Estimates for ideal, clean interfaces

Compound & Theory & Remark & Interfacial work of separation [J m-2] \\
\hline
B2 TbMg(100) covered by fcc Ag(100) & estimated r2SCAN+rVV10 & - & 2.33 \\
tetragonal zirconia-type HfO$_{2}$(101) covered by W(110) & estimated r2SCAN+rVV10 & this method failed a lab check: a work of adhesion's change between two substrates & 1.8 \\
P4/mmm CoPt(100) on Pm-3m CsCl(110) & estimated r2SCAN+rVV10 & this method failed a lab check: work of separation & 0.71 \\
Fm-3m Pb(100) on P63/mmc MnTe(0001) & estimated r2SCAN+rVV10 & this method failed a lab check: work of separation & 0.56 \\